{"compound": "melt-quenched amorphous SiO2-La2O3-Al2O3 (molar ratio 71:18.7:10.3)", "method": "an ML model of a learned potential", "dens. [g/cm3]": 3.63}